Machine-learning estimates, not calculations

Calculations on an Au-on-Si substitution complexed with a Cl-on-C substitution in 4H-silicon carbide with ML-HSE06 hybrid DFT yield an association energy for (Au_Si-Cl_C)• formed from Au_Si′ + Cl_C•• (> 0 is attractive) of 3.87 eV.

Calculations on a Mg-on-Si substitution complexed with a Zr-on-Si substitution in β-silicon nitride in P6_3/m, #176 with ML-estimated HSE06 hybrid DFT (remark: shallow levels aren't counted) yield a charge-state transition level (0/1+) referenced to the VBM of 0.16 eV.

Calculations on a Ni-on-In substitution complexed with a Re-on-In substitution in cubic indium oxide with ML-predicted HSE06 hybrid DFT yield an association energy for (Ni_In-Re_In)•• formed from Ni_In′ + Re_In••• (> 0 is attractive) of 1.22 eV.

With ML-estimated HSE06 hybrid DFT, we obtain for a Fe-on-Si substitution complexed with a P-on-Si substitution in sinoite (disilicon dinitride oxide) (remark: shallow levels aren't counted) a charge-state transition level (1-/0) referenced to the VBM of 3.73 eV.

Calculations on a Ba-on-Ga substitution complexed with a Zr-on-Ga substitution in wurtzite gallium nitride in P6_3mc, #186 with ML-predicted HSE06 hybrid DFT yield an association energy for (Ba_Ga-Zr_Ga)• formed from Ba_Ga× + Zr_Ga• (> 0 is attractive) of 0.27 eV.

Calculations on a C-on-S substitution complexed with a Fe-on-W substitution in 2H-tungsten disulfide in P6_3/mmc, #194 with ML-predicted HSE06 hybrid DFT yield an association energy for (C_S-Fe_W)′′ formed from C_S× + Fe_W′′ (> 0 is attractive) of 0.13 eV.

Calculations on an Y-on-Zr substitution complexed with a Zn-on-Zr substitution in HZO in Pc, #7 (ordered alloy structure) with estimated HSE06 hybrid DFT (remark: shallow levels aren't counted) yield a charge-state transition level (1-/0) referenced to the VBM of 0.86 eV.

With ML-HSE06 hybrid DFT, we obtain for an Al-on-Zr substitution complexed with interstitial Mn in monoclinic zirconia an association energy for neutral defects (> 0 is attractive) of 3.68 eV.

Calculations on Re migration by the interstitial mechanism in HfO2 in P21/c (monoclinic, charge 0) with ML-r2SCAN meta-GGA yield a migration barrier of 2.71 eV.

Calculations on diffusion of C-site Zn via C vacancies in titanium carbide in Fm-3m, #225 (rock-salt) with ML-r2SCAN meta-GGA yield a migration barrier of 4.53 eV.

With surrogate HSE06 hybrid DFT, we obtain for a Fe-on-Al substitution complexed with a Hf-on-Al substitution in α-alumina (remark: shallow levels aren't counted) a charge-state transition level (0/1+) under the CBM of 4.68 eV.

Calculations on Nb on Sn's site next to Te on O's site in rutile SnO2 in P42/mnm with estimated HSE06 hybrid DFT yield an association energy for neutral defects (> 0 is attractive) of 0.29 eV.

Calculations on N diffusing interstitially in indium phosphide in F-43m, #216 (zinc-blende, singly negative) with ML-predicted r2SCAN meta-GGA yield a migration barrier of 1.55 eV.

With ML-estimated HSE06 hybrid DFT, we obtain for an In-on-Sc substitution complexed with a Sn-on-Sc substitution in cubic scandium oxide in Ia-3, #206 an association energy for (In_Sc-Sn_Sc)• formed from In_Sc× + Sn_Sc• (> 0 is attractive) of 0.03 eV.

Calculations on Ta diffusing interstitially in yttrium oxyfluoride in R-3m, #166 (rhombohedral, net charge +5) with ML-estimated r2SCAN meta-GGA yield a migration barrier of 2.57 eV.

Calculations on diffusion of O-site Se via O vacancies in strontium titanate in I4/mcm, #140 (tetragonal, doubly positive) with ML-predicted HSE06 hybrid DFT yield a migration barrier of 1.14 eV.